Crystal  Functional  Remark  Result
InP/In0.5625Al0.1875Ga0.25As, pseudomorphic on InP(110)  ML-HSE06 + SOC  this method failed a lab check  electron barrier from InP into In0.5625Al0.1875Ga0.25As -0.13 eV
Si1−xGex (x = 0.21875)/Si1−xGex (x = 0.5), pseudomorphic on Si0.5625Ge0.4375(001)  ML-HSE06 + SOC  this method failed a lab check  electron barrier from Si0.78125Ge0.21875 into Si0.5Ge0.5 0.26 eV
GaAs1−xSbx (x = 0.4375)/Al0.75Ga0.25As0.625Sb0.375, pseudomorphic on AlSb(110)  ML-HSE06 + SOC  this method failed a lab check  electron barrier from GaAs0.5625Sb0.4375 into Al0.75Ga0.25As0.625Sb0.375 0.69 eV
InxGa1−xSb (x = 0.1875)/InP, pseudomorphic on GaSb(001)  ML-HSE06 + SOC  this method failed a lab check  electron barrier from In0.1875Ga0.8125Sb into InP -0.34 eV
In0.625Ga0.375As0.9375P0.0625/In0.1875Ga0.8125As0.25Sb0.75, pseudomorphic on InP(001)  ML-HSE06 + SOC  this method failed a lab check  electron barrier from In0.625Ga0.375As0.9375P0.0625 into In0.1875Ga0.8125As0.25Sb0.75 0.58 eV
InxAl1−xN (x = 0.125)/AlxGa1−xN (x = 0.6875), pseudomorphic on AlN(0001)  ML-HSE06 + SOC  this method failed a lab check  electron barrier from In0.125Al0.875N into Al0.6875Ga0.3125N 0.32 eV
InAs/In0.125Al0.875As0.125Sb0.875 on GaSb(001)  ML-HSE06 + SOC  this method failed a lab check  electron barrier from InAs into In0.125Al0.875As0.125Sb0.875 1.40 eV
HgxMg1−xS (x = 0.125)/GaAs1−xPx (x = 0.75), pseudomorphic on Al0.25Ga0.75P(001)  ML-HSE06 + SOC  this method failed a lab check  electron barrier from Hg0.125Mg0.875S into GaAs0.25P0.75 0.33 eV
GaAs1−xPx (x = 0.25)/ZnxCd1−xSe (x = 0.875), pseudomorphic on GaAs(001)  ML-HSE06 + SOC  this method failed a lab check  electron barrier from GaAs0.75P0.25 into Zn0.875Cd0.125Se -0.15 eV
Ge/InxGa1−xP (x = 0.3125), pseudomorphic on Si0.5Ge0.5(001)  ML-HSE06 + SOC  this method failed a lab check  electron barrier from Ge into In0.3125Ga0.6875P 0.16 eV
In0.125Al0.875As0.6875P0.3125/AlxGa1−xAs (x = 0.6875), pseudomorphic on GaAs(001)  ML-HSE06 + SOC  this method failed a lab check  electron barrier from In0.125Al0.875As0.6875P0.3125 into Al0.6875Ga0.3125As 0.21 eV
InxGa1−xAs (x = 0.875)/AlAs, pseudomorphic on GaSb(110)  ML-HSE06 + SOC  this method failed a lab check  electron barrier from In0.875Ga0.125As into AlAs 0.82 eV